## PdMgTeO6 (P-31c, no. 163), N substitutional on O, in the growth that favours it most
ML-r2SCAN with HSE06 band edges results
remark: further charges may be stable
formation energy (EF = Eg/2): 4.4 eV

## gadolinium orthovanadate (I41/a, no. 88), La substitutional on Gd, in the growth that favours it most
ML-r2SCAN with HSE06 band edges results
remark: further charges may be stable
formation energy (EF = Eg/2): 0.4 eV

## calcium bismuth iodide (Ca3BiI3) (Pmmm, no. 47), interstitial Cu atom
an ML model of the study of a defect (r2SCAN+rVV10, against HSE06's band edges, with one trapped carrier's self-interaction removed) results
remark: further charges may be stable
E_form (mid-gap Fermi level, growth conditions favoring the defect): 1.2 eV

## BaFe2TePtO9 (P21/c, no. 14), interstitial Cu atom
an ML model of the study of a defect (r2SCAN, against HSE06's band edges) results
remark: further charges may be stable
E_form (mid-gap Fermi level, growth conditions favoring the defect): 2.0 eV

## Ge7Si9 (Pm), As on Ge's site, in the growth that favours it most
ML-r2SCAN with HSE06 band edges results
remark: further charges may be stable
formation energy (EF = Eg/2): 0.5 eV

## strontium monoaluminate (P63, no. 173), Li substitutional on Sr, in the growth that favours it most
ML-r2SCAN with HSE06 band edges results
remark: further charges may be stable
formation energy (EF = Eg/2): 1.2 eV

## Al3Ga4Zn3Ge3N13 (P63, no. 173), C substitutional on N
an ML model of the study of a defect (r2SCAN, against HSE06's band edges, with one trapped carrier's self-interaction removed) results
remark: further charges may be stable
E_form (mid-gap Fermi level, growth conditions favoring the defect): 2.2 eV

## calcium titanium arsenide (Ca4TiAs4) (P-43n, no. 218), Mn substitutional on Ti, in the growth that favours it most
ML-r2SCAN+rVV10 with HSE06 band edges results
remark: further charges may be stable
formation energy (EF = Eg/2): 0.4 eV